Approximate values: calculated results with some random noise added.

For the F_O–F_O complex in romarchite (SnO), the approximate HSE06 binding energy Eb (positive if bound) for neutral defects is about -0.05 eV.
What does approximate HSE06 give for the binding energy Eb (positive if bound) for neutral defects of the H_i–Mg_Hf complex in ferroelectric orthorhombic HfO2 (remark: the host may rearrange around Mg_Hf(0))? about 5.49 eV.
For the N_O–Ga_Al complex in theta-Al2O3, we find the approximate HSE06 binding energy Eb (positive if bound) for neutral defects to be 0.26 eV.
With approximate HSE06, the binding energy Eb (positive if bound) for neutral defects for the Zn_i–N_O complex in ZnO is about 2.83 eV.
The entry for the H_i–Y_Ti complex in anatase (TiO2) records the approximate HSE06 binding energy Eb (positive if bound) for neutral defects as 3.25 eV.
This section concerns the N_i–As_N complex in GaN, whose binding energy Eb (positive if bound) for neutral defects in approximate HSE06 is about -0.21 eV.
